* monoclinic Ga$_2$Ni$_8$Ge [C2/m, monoclinic]: ML-DFT-r2SCAN T$_D$ 383 K